Machine-learning estimates, not calculations

With surrogate r2SCAN+rVV10, we obtain for a film of Rb₂S(110) [Fm3̄m] on YScO₃(001) [Pnma] a work of separation of 0.92 J/m².
Calculations on a film of MoO₂(101̄) [P2₁/c] on MoN(101̄1) [P6₃mc] with surrogate r2SCAN+rVV10 yield a work of separation of 2.82 J/m².
With surrogate r2SCAN+rVV10, we obtain for a film of CoGe(100) [C2/m] on Al₂O₃(011̄2) [R3̄c] (remark: this method failed a lab check: work of separation) a work of separation of 0.97 J/m².
With surrogate r2SCAN+rVV10, we obtain for Si₂N₂O(110) covered by K(110) (remark: this method failed its lab check) a work of separation of 1.2 J/m².
Calculations on P63/mmc V2AlC(0001) on Pbam Y4C5(010) with surrogate r2SCAN+rVV10 yield a work of separation of 4.64 J/m².
With surrogate r2SCAN+rVV10, we obtain for a film of Nb₅B₆(010) [Cmmm] on TiAl(001) [P4/mmm] a work of separation of 4.48 J/m².
Calculations on a film of Ta₅Si₃(110) [I4/mcm] on RuGe(110) [P2₁3] with surrogate r2SCAN+rVV10 (remark: this method failed a lab check: work of separation) yield a work of separation of 4.27 J/m².
Calculations on a film of Ni₂Si(100) [Pnma] on W(111) [Im3̄m] with surrogate r2SCAN+rVV10 yield a work of separation of 5.49 J/m².
Calculations on a film of ZrO₂(001) [P4₂/nmc] on ZnAl₂O₄(100) [Fd3̄m] with surrogate r2SCAN+rVV10 yield a work of separation of 2.62 J/m².
Calculations on a film of W(100) [Pm3̄n] on Ge(111) [Fd3̄m] with surrogate r2SCAN+rVV10 (remark: this method failed a lab check: work of separation) yield a work of separation of 3.52 J/m².
With surrogate r2SCAN+rVV10, we obtain for Pm-3m VTc(110) on Cmcm Hf3AlN(001) a work of separation of 4.28 J/m².
Calculations on a film of LaS(100) [Fm3̄m] on KSnAs(101̄0) [P6₃mc] with surrogate r2SCAN+rVV10 (remark: this method failed a lab check: work of separation) yield a work of separation of 0.9 J/m².
With surrogate r2SCAN+rVV10, we obtain for a film of W₂B(211) [I4/mcm] on NiB(010) [Cmcm] a work of separation of 4.31 J/m².
Calculations on a film of Ti(0001) [P6₃/mmc] on Ba₂TiSi₂O₈(110) [P4bm] with surrogate r2SCAN+rVV10 (remark: this method failed a lab check: work of separation) yield a work of separation of 2.51 J/m².
Calculations on Si-terminated Mo₅Si₃(110) covered by Cr(110) with surrogate r2SCAN+rVV10 (remark: this method has passed no lab check, and failed one on pairs that react) yield a work of separation of 3.86 J/m².
Calculations on a film of Ni₃P(100) [I4̄] on NiSi(111) [Pnma] with surrogate r2SCAN+rVV10 yield a work of separation of 3.66 J/m².